Crystal; Space group; Method; Modulus of rigidity (G) [GPa]
trigonal KHf₂Ti₈Mn₂N₁₃; P3m1, no. 156; ML-PBEsol; 124
HfW4; I4/m; ML-r2SCAN; 112